Estimates for ideal, clean interfaces

* Ca(001)/Zr-terminated ZrB₂(0001) (aluminium diboride structure): ML-r2SCAN+rVV10 (remark: this method has passed no lab check, and failed one on pairs that react) work of interfacial separation per unit area 1.98 J/m^2
* YB₁₂(110) (Fm-3m) on a Ti₅Te₄(100) (I4/m) substrate: ML-r2SCAN+rVV10 interface separation energy 1.19 J/m^2
* Al(111)/MoSi-terminated Mo₃Si(001) (A15 structure): ML-r2SCAN+rVV10 (remark: this method has passed no lab check, and failed one on pairs that react) work of interfacial separation per unit area 3.16 J/m^2
* ScAl₃(110) (Pm-3m) on a SrSn(010) (Cmcm) substrate: ML-r2SCAN+rVV10 interface separation energy 1.03 J/m^2
* HfSiO₄(101) (I4₁/amd) on a Cs₂GeF₆(110) (Fm-3m) substrate: ML-r2SCAN+rVV10 interface separation energy 0.52 J/m^2
* TiSi₂(111) (Fddd) on a KCl(100) (Fm-3m) substrate: ML-r2SCAN+rVV10 (remark: this method failed a lab check: work of separation) interface separation energy 0.27 J/m^2
* TiAl(001) (P4/mmm) on a ThNi₂(0001) (P6/mmm) substrate: ML-r2SCAN+rVV10 interface separation energy 4.98 J/m^2
* Ta(110)/WO₃(010) (monoclinic tungsten trioxide structure): ML-r2SCAN+rVV10 (remark: this method failed a lab check: a work of adhesion's change between two substrates) work of interfacial separation per unit area 2.9 J/m^2